Within ML-r2SCAN, Ir6Zn in P6_3/mmc is found to have a θ_Debye of 373 K.